Values estimated by a neural network (not calculations):

According to ML-r²SCAN, Ba14ZnCu2N4 (P63/mmc) has a cohesive energy with SOC of 3.0 eV/atom.
At the ML-r²SCAN level, monoclinic Ir7Sc15Mg7 (C2/c, No. 15) shows a cohesive energy with SOC of 4.6 eV/atom.